Task: estimate the ML-r²SCAN result for La3Ga4Al7 (C2/m).
Answer: C44 66 GPa

Task: estimate the ML-r²SCAN result for Ag2MgSiSe4 (I-42m, tetragonal).
Answer: inverse volume compressibility 55 GPa

Q: What does ML-r²SCAN+U shifted to the HSE06 gap give for Mn2CoMoO6 (C2/m)?
A: The birefringence at 589 nm is 0.4.

Task: estimate the ML-r²SCAN result for Sc5Cu2Ga (I4/mcm, tetragonal).
Answer: Drude plasma energy (maximum over directions) 2.2 eV

Q: What does ML-DD-RSH-CAM give for Br on Te's site in Cs2Te3 (Cmc21) (remark: further charges may be stable)?
A: The transition level ε(+/0) measured down from the CBM is 0.5 eV.

Task: estimate the ML-r²SCAN result for Mn2GaSi (P4/mmm).
Answer: density of states at the Fermi level 0.40 per eV per atom

Q: What does ML-r²SCAN give for BaLuCdPSe2 (Cmcm, orthorhombic) (for T = 300 K)?
A: The wavenumber below which vibrational modes carry 90% of the heat current is 107 cm-1.

Task: estimate the ML-r²SCAN+U result for RaAgWF6 (Pmmm, orthorhombic).
Answer: C66 15 GPa

Task: estimate the ML-r²SCAN result for Hf7Ti5Si3Hg6Rh2 (P-4m2).
Answer: bulk modulus divided by modulus of rigidity 2.5

Task: estimate the ML-r²SCAN result for La2MgAg (P4/mmm, tetragonal).
Answer: volume-normalised absorption cross-section of a small spherical particle in water over 700–1350 nm 5.7 μm²/μm³

Task: estimate the ML-r²SCAN+rVV10 with HSE06 band edges result for Br on S's site in Ge2MoS7 (Pc) (in the growth that favours it most) (remark: further charges may be stable).
Answer: formation energy at the VBM for charge state +1 0.3 eV

Q: What does ML-r²SCAN+rVV10 and r²SCAN give for CsInCl4 (P2_12_12_1, orthorhombic)?
A: The total infrared intensity is 605 km/mol.